Estimated by a model fitted to DFT

| Formula | Theory | Remark | Ideal work of separation [J m-2] |
|---|---|---|---|
| Pm-3n Nb3Sn(110) on P2/c InNbO4(110) | ML-estimated r2SCAN+rVV10 | this method failed a lab check: work of separation | 2.9 |
| AgAlS2(101) [I-42d]/BaTiO3(010) [Amm2] interface | ML-estimated r2SCAN+rVV10 | - | 1.04 |
| V(110) [Im-3m]/BN(0001) [P63/mmc] interface | ML-estimated r2SCAN+rVV10 | this method failed a lab check: work of separation | 0.75 |
| SrTiN2(001) [P4/nmm]/MgGeAs2(001) [I-42d] interface | ML-estimated r2SCAN+rVV10 | - | 0.69 |
| Im-3m Cs(111) on P63/mmc V2AlC(0001) | ML-estimated r2SCAN+rVV10 | - | 0.86 |
| HoRh(100) [Pm-3m]/ZrS(001) [P4/nmm] interface | ML-estimated r2SCAN+rVV10 | - | 2.04 |
| Fm-3m Co2MnSi(111) on I-42d CuInSe2(101) | ML-estimated r2SCAN+rVV10 | this method failed a lab check: work of separation | 2.3 |
| PdGa(100) [P213]/Ta2C(10-10) [P-3m1] interface | ML-estimated r2SCAN+rVV10 | - | 4.28 |
| P63/mmc CuS(0001) on Cc Ga2Se3(010) | ML-estimated r2SCAN+rVV10 | this method failed a lab check: work of separation | 0.61 |
| TaIr3(110) [Pm-3m]/GaSb(110) [F-43m] interface | ML-estimated r2SCAN+rVV10 | this method failed a lab check: work of separation | 3.13 |
| CoGe(001) [C2/m]/Ge(111) [Fd-3m] interface | ML-estimated r2SCAN+rVV10 | this method failed a lab check: work of separation | 2.82 |
| Ta3B2(111) [P4/mbm]/CuInSe2(110) [I-42d] interface | ML-estimated r2SCAN+rVV10 | this method failed a lab check: work of separation | 2.46 |
| Ga(010)–Pd2Si(0001) interface | ML-estimated r2SCAN+rVV10 | this method has passed no lab check, and failed one on pairs that react | 2.48 |
| Pm-3m ZrRu(100) on P3121 IrGe4(0001) | ML-estimated r2SCAN+rVV10 | - | 4.27 |
| InI(010) [Cmcm]/BaCl2(100) [Pnma] interface | ML-estimated r2SCAN+rVV10 | - | 0.25 |
| C2/m Ca3V2O8(11-2) on Fdd2 Ag2O3(010) | ML-estimated r2SCAN+rVV10 | - | 1.57 |
| AgInO2(11-20) [R-3m]/ZnV2O6(201) [C2/m] interface | ML-estimated r2SCAN+rVV10 | - | 0.96 |
| Tl(0001)–B-terminated MgB2(10−14) interface | ML-estimated r2SCAN+rVV10 | this method has passed no lab check, and failed one on pairs that react | 1.13 |
| P4/mmm FePt(100) on P-6m2 WN(0001) | ML-estimated r2SCAN+rVV10 | - | 5.13 |
| Lu(10-10) [P63/mmc]/Cr3C(010) [Pnma] interface | ML-estimated r2SCAN+rVV10 | - | 4.22 |
| GaP(100) [F-43m]/AlGaAs2(001) [P-4m2] [zincblende (100)] interface | ML-estimated r2SCAN+rVV10 | - | 1.97 |
| Au(001)–ThO2(110) interface | ML-estimated r2SCAN+rVV10 | this method failed a lab check: a work of adhesion's change between two substrates | 1 |
| P21/m Ir4Si5(001) on Pm-3n V3Sn(111) | ML-estimated r2SCAN+rVV10 | - | 4.51 |
| TmAu(110) [Pm-3m]/B(10-11) [R-3m] interface | ML-estimated r2SCAN+rVV10 | this method failed a lab check: work of separation | 3.22 |